A machine-learned model estimated all of the following values to approximate the stated functional; they are not calculations or measurements. Some random noise has been added.

ML-predicted HSE06 neutral-pair binding energy (positive when the pair is more stable than its separate neutral parts) for the nearest-neighbour pair of Ga occupying one B site and the vanadium interstitial in cubic BN: 1.1 eV.
The ML-predicted HSE06 data give the binding energy (energy released when two neutral defects form a neutral pair) for a defect pair in HfO2 (Pca21) with a single Fe interstitial next to an extra Mn atom between lattice sites as 0.6 eV.
The predicted binding energy (separated minus paired, all defects neutral) for the first-neighbour pair formed by the O-on-Se substitution and a single Pd atom replacing Mo in monolayer MoSe2, using ML-predicted HSE06, is 0.92 eV.
Checked the ML-predicted HSE06 defect-pair binding energy for a complex of the In vacancy and a single Pd interstitial at nearest-neighbour separation in In0.5Ga0.5As, with In and Ga in alternate (001) planes (the real alloy is mostly random) (remark: all defects neutral) and got about 2.43 eV.
Checked the ML-predicted HSE06 pair binding energy (neutral charge states, negative if unbound) for the Cu interstitial as a nearest neighbour of Ni occupying one Hf site in polar orthorhombic HfO2 and got 6.10 eV.
Note on an interstitial Ta atom paired with an extra S atom between lattice sites at nearest-neighbour distance in 3C-SiC: defect binding energy (pair and separate parts all uncharged, positive means bound) with ML-predicted HSE06 is about 2.3 eV.
For the first-neighbour pair formed by an empty Mo lattice site and the Zr-on-Te substitution in monolayer MoTe2, the binding energy (cost of moving the two defects far apart, all species neutral) expected from ML-predicted HSE06 is about 3.6 eV.
Result for SiC (F-43m) containing Ta at a site normally held by Si and the P-on-Si substitution as nearest neighbours, ML-predicted HSE06 level, neutral binding energy (referenced to the two isolated neutral defects, positive if pairing is favoured): about 1.1 eV.
When the nearest-neighbour configuration of Ba at a site normally held by W and N at an interstitial site in bulk 2H-WS2 is treated with ML-predicted HSE06, the pair binding energy (neutral charge states, negative if unbound) is 1.2 eV.
